Surrogate-model predictions

| Crystal | Theory | Remark | Interfacial work of separation [J/m2] |
|---|---|---|---|
| cubic Pd (110)/trigonal CaCd₂Sb₂ (0001) junction | ML-r2SCAN+rVV10 | this method failed a lab check: work of separation | 2.68 |
| tetragonal Cr₅B₃ (112)/cubic FeRh (100) junction | ML-r2SCAN+rVV10 | - | 5.37 |
| Pm-3n V3Sb(100) on P42/mmc PtS(101) | ML-r2SCAN+rVV10 | this method failed a lab check: work of separation | 2.8 |
| hexagonal Ta₄AlC₃ (0001)/monoclinic Te₂O₅ (001) junction | ML-r2SCAN+rVV10 | this method failed a lab check: work of separation | 3.35 |
| tetragonal Mn₂Au (110)/hexagonal BaAg₅ (101̄0) junction | ML-r2SCAN+rVV10 | - | 1.77 |
| P-3m1 BaMg2Bi2(10-11) on Pnma CuSbS2(001) | ML-r2SCAN+rVV10 | - | 0.56 |
| cubic LuRh₂ (110)/cubic Po (100) junction | ML-r2SCAN+rVV10 | - | 2.31 |
| orthorhombic ZrSi₂ (010)/cubic NaCl (100) junction | ML-r2SCAN+rVV10 | this method failed a lab check: work of separation | 0.57 |
| P4/mcc NbTe4(111) on Pnma BaCl2(001) | ML-r2SCAN+rVV10 | this method failed a lab check: work of separation | 0.3 |
| P-62m Yb3Si5(10-11) on Fm-3m LaMg3(110) | ML-r2SCAN+rVV10 | - | 1.84 |
| cubic Cu (110)/cubic ZnS (111)B junction | ML-r2SCAN+rVV10 | this method failed a lab check: work of separation | 1.62 |
| Pm-3n Nb3Sn(111) on Fd-3m LiGa(111) | ML-r2SCAN+rVV10 | - | 2.58 |
| Zn(0001) on TiAl-ended Ti3AlC(111) (antiperovskite structure) | ML-r2SCAN+rVV10 | this method has passed no lab check, and failed one on pairs that react | 2.73 |
| Pnma Ru4Si3(001) on P-43m Cu3TaS4(100) | ML-r2SCAN+rVV10 | this method failed a lab check: work of separation | 1.27 |
| I4/mcm W5Si3(110) on P63/mmc AlTi4N3(0001) | ML-r2SCAN+rVV10 | - | 5.3 |
| cubic Rh (100)/cubic LaS (100) junction | ML-r2SCAN+rVV10 | - | 2.85 |
| tetragonal Ni₂B (101)/orthorhombic Ir₂Si (001) junction | ML-r2SCAN+rVV10 | - | 4.11 |
| C2/m Ni3Sn4(001) on Fm-3m PbSe(100) | ML-r2SCAN+rVV10 | this method failed a lab check: work of separation | 0.88 |
| monoclinic NbAs₂ (201̄)/tetragonal AgYTe₂ (101) junction | ML-r2SCAN+rVV10 | this method failed a lab check: work of separation | 1.1 |
| tetragonal Ni₃P (100)/orthorhombic ScGe₂ (010) junction | ML-r2SCAN+rVV10 | - | 3.21 |
| P21/m TaS3(10-2) on C2/m TiO(20-1) | ML-r2SCAN+rVV10 | - | 1.64 |
| Pm-3m LaPd3(100) on I4/mcm TlInSe2(211) | ML-r2SCAN+rVV10 | this method failed a lab check: work of separation | 1.59 |
| Pbcn Mo2C(010) on P21/m ZrSe3(001) | ML-r2SCAN+rVV10 | this method failed a lab check: work of separation | 1.9 |
| monoclinic Co₂Al₉ (001)/tetragonal BaHCl (001) junction | ML-r2SCAN+rVV10 | this method failed a lab check: work of separation | 0.48 |